Approximate values: calculated results with some random noise added.

In this work, the migration barrier (along [0 0 1]) for Mg migration by the interstitial mechanism in GeO2 (P42/mnm, rutile, charge +2) at the approximate r2SCAN level is 0.87 eV.
What does approximate r2SCAN give for the migration barrier (along [0 0 1]) of cobalt interstitial migration in zirconium orthosilicate (I4_1/amd, zircon-type, q=+1, unpaired electrons: 2) (remark: By the program's test, r2SCAN's top is a crossing of two electronic states, and not a smooth saddle)? about 0.4 eV.
The migration barrier (in all three dimensions) for the iron–vacancy pair moving on the boron sublattice in boron arsenide (F-43m, zinc-blende, q=-3, unpaired electrons: 1) (remark: If the spin changes on the way, to 3 unpaired electrons, the barrier in r2SCAN could be as low as 2.51 eV; In HSE06 the form with 3 unpaired electrons is 0.38 eV lower, and its own barrier is 2.86 eV; In r2SCAN, in the smaller cell, this record's own spin lies at only 2.30 eV at the highest saddle of the path with 3 unpaired electrons), according to approximate r2SCAN, is about 3.4 eV.
Density functional theory with approximate r2SCAN puts the migration barrier (along [0 0 1]) for molybdenum interstitial migration in germanium oxide (P4_2/mnm, rutile, q=+2, unpaired electrons: 2) at about 1.54 eV.
